compound & symmetry & case & theory & remark & result \\
\hline
Ho3TlBiBN & Pm-3m & (310) surface & ML-r²SCAN+rVV10 & - & surface energy per unit area 1.2 J m⁻² \\
(102)-oriented TaIr surface & P4/mmm & - & ML-r2SCAN meta-GGA & - & vacuum work function 4.5 eV \\
TbYBi2Te6 & P4/mbm & neutral tellurium vacancy (V_Te), at the Te-rich extreme & ML-r²SCAN+rVV10 & - & E_f 1.7 eV \\
Ba4Pb6O19 & I23 & neutral oxygen vacancy (V_O), at the O-rich extreme & ML-r2SCAN meta-GGA & - & E_f -0.3 eV \\
potassium metaphosphate (KPO3) & P2_1/c & chlorine at the oxygen position (Cl_O) & ML-r²SCAN with HSE06 band edges & further charges may be stable & ε(0/1-) − E_v 4.2 eV \\
Hf4TeO4 & P4_2/mnm & - & ML-HSE06 hybrid DFT & - & predicted electronic band gap 0.0 eV \\
NiBe2Zn2 & Cmmm & - & ML-r2SCAN meta-GGA & - & intraband plasma frequency 6.8 eV \\
W3Nb/amorphous ZrO2 interface & - & - & ML-r2SCAN meta-GGA & a learned potential made the glass; this method failed a lab check & metal gate effective work function 4.0 eV \\